Machine-learning estimates, not calculations

c-indium oxide, complex formed by a Cl-on-O substitution and an O self-interstitial
functional: ML-estimated HSE06 hybrid DFT
remark: shallow levels aren't counted
transition level (+1/-1) below E$_c$: 0.77 eV